Task: estimate the ML-r2SCAN+rVV10 with HSE06 band edges result for InP(100) (F-43m) covered by Pt(100) (Fm-3m) (remark: this method failed a lab check).
Answer: n-type barrier height 0.7 eV

Q: What does ML-r2SCAN give for potassium copper mercury antimonide (K3CuHgSb2) (Pc, no. 7)?
A: The ΔHf is -0.4 eV/atom.

Task: estimate the ML model of a dielectric-dependent hybrid + spin-orbit coupling result for the junction between β-(AlxGa1−x)2O3 (x = 0.375) and β-(AlxGa1−x)2O3 (x = 0.75), strained to β-Al0.25Ga1.75O3 (010) (remark: this method failed a lab check).
Answer: VBO (β-Al0.75Ga1.25O3 − β-Al1.5Ga0.5O3) 0.2 eV

Task: estimate the ML-r2SCAN result for SrZn3In2PtAu2 (P4/mmm, no. 123).
Answer: ΔHf -0.5 eV/atom

Task: estimate the ML-r2SCAN result for the (0 0 1) surface plane of Mg2TiNbO5N (Pma2, no. 28).
Answer: E_surf 1.2 J/m^2

Q: What does ML-r2SCAN give for strontium titanium oxide (Sr2TiO4) (P4_2/ncm, no. 138)?
A: The κL (avg., isotopically pure, 300 K, r2SCAN-BTE) is 4 W/(m K).

Task: estimate the ML-r2SCAN result for a neutral F vacancy in CsRbPb2F6 (Amm2) (F-rich).
Answer: defect formation enthalpy ΔHf 5.1 eV

Task: estimate the ML-r2SCAN result for the (1 1 0) surface plane of Mg2Ag2Ga3 intermetallic (C2/m, no. 12).
Answer: E_surf 0.8 J/m^2

Task: estimate the ML-r2SCAN result for InAl(BO3)2 (R-3).
Answer: ε∞ 3.3

Q: What does ML-r2SCAN with HSE06's shift give for amorphous Sn30As22Se48 (remark: a learned potential made the glass; this method failed a lab check)?
A: The estimated Tauc gap is 0.9 eV.

Q: What does ML-HSE06 + spin-orbit coupling give for Al0.25Ga0.75As0.625P0.375/In0.6875Ga0.3125P on Al0.375Ga0.625P(001) (remark: this method failed a lab check)?
A: The CBO (In0.6875Ga0.3125P − Al0.25Ga0.75As0.625P0.375) is -0.2 eV.

Task: estimate the ML model of a dielectric-dependent hybrid + spin-orbit coupling result for LaGa0.5Lu0.5O3/Ba0.5Sr0.5ZrO3 on Ba0.5Sr0.5HfO3(001) (remark: this method failed a lab check).
Answer: CBO (Ba0.5Sr0.5ZrO3 − LaGa0.5Lu0.5O3) -1.5 eV